Predictions of a model fitted to DFT for possibly hypothetical materials (not calculations)

When Y3Tl/amorphous HfO2 is calculated with ML-DFT (r2SCAN) (remark: a learned potential made the glass; this method failed a lab check), the effective gate work function φm,eff is 3.28 eV.
When Cu3Pt/amorphous HfO2 is calculated with ML-DFT (r2SCAN) (remark: a learned potential made the glass; this method failed a lab check), the effective gate work function φm,eff is 4.37 eV.
We ran ML-DFT (r2SCAN) on Re3Pt/amorphous HfO2 (remark: a learned potential made the glass; this method failed a lab check) and found that its effective gate work function φm,eff is 4.35 eV.
When crystalline Nb3HfC4 on amorphous ZrO2 with 7 O/nm² between them is calculated with ML-DFT (r2SCAN) (remark: a learned potential made the glass; this method failed a lab check), the effective gate work function φm,eff is 3.86 eV.